## Ga0.6875In0.3125As/In0.25Al0.75As0.75Sb0.25 grown on Zn0.6875Cd0.3125Se(001)
ML-HSE06 with spin–orbit coupling results
remark: this method failed a lab check
conduction band step from In0.3125Ga0.6875As to In0.25Al0.75As0.75Sb0.25: 0.74 eV